Ta2AlC on InP(001) by ML-r2SCAN meta-GGA -> specific interface energy γ_i 0.4 J/m2
Ta3Au–ZnO(000-1) interface by ML-r2SCAN meta-GGA -> specific interface energy γ_i -1.6 J/m2
NiGe–O-terminated diamond(001) interface by ML-r2SCAN meta-GGA -> specific interface energy γ_i -1.1 J/m2
YSb–AlGaSb2(110) interface by ML-r2SCAN meta-GGA -> specific interface energy γ_i 0.6 J/m2
α-FeSi2–4H-SiC(000-1) interface by ML-r2SCAN meta-GGA -> specific interface energy γ_i 1.5 J/m2
NiSb2–BeTe(001) interface by ML-r2SCAN meta-GGA -> specific interface energy γ_i 0.9 J/m2
LaCu2–SiGe(001) interface by ML-r2SCAN meta-GGA -> specific interface energy γ_i -0.9 J/m2
YIn3–Ga2AsP(001) interface by ML-r2SCAN meta-GGA -> specific interface energy γ_i 0.2 J/m2